A fitted model's guesses (not simulated directly):

[ML-r²SCAN+rVV10] Sb(0001)/ZrO2-terminated BaZrO₃(001) stack (remark: this method failed a lab check): work of separation = 0.39 J/m²
[ML-r²SCAN+rVV10] Os(0001) on LaB6(111) (calcium hexaboride structure) (remark: this method failed a lab check): work of separation = 3.05 J/m²
[ML-r²SCAN+rVV10] Cu(111)/Ti-terminated Ti₃AlC₂(0001) stack (remark: this method failed a lab check): work of separation = 4.22 J/m²
[ML-r²SCAN+rVV10] Co(0001) on Mo-ended Mo3Si(001) (A15 structure) (remark: this method failed a lab check): work of separation = 4.00 J/m²
[ML-r²SCAN+rVV10] Sn(100)/AlF₃(112̄0) stack (remark: this method failed a lab check): work of separation = 0.23 J/m²
[ML-r²SCAN+rVV10] Cu(111)/YSi(111) stack (remark: this method failed a lab check): work of separation = 2.54 J/m²
[ML-r²SCAN+rVV10] CuAu(101) on Sr-ended SrHfO3(010) (orthorhombic perovskite structure) (remark: this method failed a lab check): work of separation = 0.89 J/m²
[ML-r²SCAN+rVV10] Fe(110)/W₂C(101) stack (remark: this method failed a lab check): work of separation = 4.41 J/m²
[ML-r²SCAN+rVV10] Os(0001)/tetragonal zirconia-type ZrO₂(101) stack (remark: this method failed a lab check): work of separation = 1.57 J/m²
[ML-r²SCAN+rVV10] CuAu(101) on NaTaO3(120) (orthorhombic perovskite structure) (remark: this method failed a lab check): work of separation = 0.59 J/m²
[ML-r²SCAN+rVV10] Pb(111)/CaTiO₃(001) stack (remark: this method failed a lab check): work of separation = 0.48 J/m²
[ML-r²SCAN+rVV10] Rh(111)/MgO(001) stack (remark: this method failed a lab check): work of separation = 0.99 J/m²
[ML-r²SCAN+rVV10] Mo(110)/HfGeO₄(001) stack (remark: this method failed a lab check): work of separation = 2.24 J/m²
[ML-r²SCAN+rVV10] Ru(0001)/LaGaO₃(100) stack (remark: this method failed a lab check): work of separation = 1.80 J/m²
[ML-r²SCAN+rVV10] Bi(0001) on LiYF4(101) (scheelite structure) (remark: this method failed a lab check): work of separation = 0.20 J/m²
[ML-r²SCAN+rVV10] Ir(111)/Al₂SiO₅(101) stack (remark: this method failed a lab check): work of separation = 0.88 J/m²
[ML-r²SCAN+rVV10] NiAl(110)/MoSi₂(101) stack (remark: this method failed a lab check): work of separation = 3.22 J/m²
[ML-r²SCAN+rVV10] CuPd(110)/ThO₂(111) stack (remark: this method failed a lab check): work of separation = 1.25 J/m²
[ML-r²SCAN+rVV10] Ta(110)/TaC(110) stack (remark: this method failed a lab check): work of separation = 5.34 J/m²
[ML-r²SCAN+rVV10] Mg(0001) on Zr-ended ZrB2(0001) (aluminium diboride structure) (remark: this method failed a lab check): work of separation = 2.53 J/m²
[ML-r²SCAN+rVV10] Ru(0001)/Mo₂C(101) stack (remark: this method failed a lab check): work of separation = 4.55 J/m²
[ML-r²SCAN+rVV10] Ag(001)/Nb₂C(011̄1) stack (remark: this method failed a lab check): work of separation = 2.45 J/m²
[ML-r²SCAN+rVV10] Ir(111)/ZrO2-terminated BaZrO₃(001) stack (remark: this method failed a lab check): work of separation = 1.38 J/m²
[ML-r²SCAN+rVV10] Cu(111)/HfC(001) stack (remark: this method failed a lab check): work of separation = 2.50 J/m²